Approximate values from a learned model for possibly hypothetical materials (not calculations).

## Y7Al6B (Fddd)
ML-r2SCAN results
⟨ω_ph⟩: 188 cm^-1